Estimates for ideal, clean interfaces

BaSe3 (001) grown on NiSi3P4 (100) by ML-predicted r2SCAN+rVV10 → work of separation 0.9 J m-2
PdCu3 (100) grown on ZrB12 (111) by ML-predicted r2SCAN+rVV10 → work of separation 4.1 J m-2
ErAs (100) grown on Tc (10-10) by ML-predicted r2SCAN+rVV10 → work of separation 2.7 J m-2
TiN(001) on InTaO4(010) (wolframite structure) by ML-predicted r2SCAN+rVV10 (remark: this method failed a lab check: a work of adhesion's change between two substrates) → work of separation 1.4 J m-2
V (110) grown on hexagonal CdS (11-20) by ML-predicted r2SCAN+rVV10 (remark: this method failed a lab check: work of separation) → work of separation 2.6 J m-2
F-43m CdS(110) on Fm-3m ScN(100) by ML-predicted r2SCAN+rVV10 → work of separation 0.6 J m-2
Mg2Sn (110) grown on ZnSe (110) by ML-predicted r2SCAN+rVV10 → work of separation 0.5 J m-2
RuO2 (100) grown on CaGe2O5 (010) by ML-predicted r2SCAN+rVV10 (remark: this method failed a lab check: work of separation) → work of separation 1.3 J m-2
TmAu (111) grown on HfSe2 (0001) by ML-predicted r2SCAN+rVV10 (remark: this method failed a lab check: work of separation) → work of separation 1.4 J m-2
K (110) grown on Bi2O3 (10-1) by ML-predicted r2SCAN+rVV10 (remark: this method failed a lab check: work of separation) → work of separation 0.9 J m-2
Pmmn Cu3Ge(001) on Fddd RuAl2(101) by ML-predicted r2SCAN+rVV10 (remark: this method failed a lab check: work of separation) → work of separation 3 J m-2
Pm-3m AuZn(110) on Fm-3m Cu(110) by ML-predicted r2SCAN+rVV10 → work of separation 2.9 J m-2
PbS (111) grown on K2SO4 (001) by ML-predicted r2SCAN+rVV10 → work of separation 0.4 J m-2
WB (112) grown on Mo (110) by ML-predicted r2SCAN+rVV10 → work of separation 5 J m-2
BaAgSb (10-10) grown on Cs2SnCl6 (110) by ML-predicted r2SCAN+rVV10 → work of separation 0.9 J m-2
NiGe (101) grown on Be (0001) by ML-predicted r2SCAN+rVV10 → work of separation 3.1 J m-2
F-43m TiPtSn(110) on Fm-3m ZrO2(110) by ML-predicted r2SCAN+rVV10 → work of separation 2 J m-2
I4/mmm TiH2(101) on P6/mmm ZrB2(0001) by ML-predicted r2SCAN+rVV10 → work of separation 5 J m-2
Fddd TiSi2(010) on Fddd RuGa2(001) by ML-predicted r2SCAN+rVV10 (remark: this method failed a lab check: work of separation) → work of separation 3.2 J m-2
In (110) grown on Tl2PtCl6 (110) by ML-predicted r2SCAN+rVV10 (remark: this method failed a lab check: work of separation) → work of separation 0.5 J m-2
P63/mmc Ru2B3(10-10) on Im-3m W(110) by ML-predicted r2SCAN+rVV10 → work of separation 5.4 J m-2
ScSi (001) grown on ZnCN2 (110) by ML-predicted r2SCAN+rVV10 (remark: this method failed a lab check: work of separation) → work of separation 1.1 J m-2
AlB2 (0001) grown on BaAg2 (011) by ML-predicted r2SCAN+rVV10 → work of separation 1.5 J m-2
TiC (100) grown on TaN (10-11) [P-6m2] by ML-predicted r2SCAN+rVV10 → work of separation 3.6 J m-2